Task: estimate the ML-r2SCAN result for non-crystalline La0.53Si0.32Ga0.15O0.992N0.446 (remark: a learned potential made the glass).
Answer: formation energy -2.7 eV/atom

Q: What does ML-r2SCAN+D3 give for non-crystalline Sb18Te58Se24 (remark: a learned potential made the glass)?
A: The formation energy is 0.0 eV/atom.

Task: estimate the ML-r2SCAN result for non-crystalline Si0.71Sc0.29O1.615N0.16 (remark: a learned potential made the glass).
Answer: formation energy -2.9 eV/atom

Task: estimate the ML-r2SCAN+D3 result for non-crystalline As49Se38Te13 (remark: a learned potential made the glass).
Answer: formation energy 0.0 eV/atom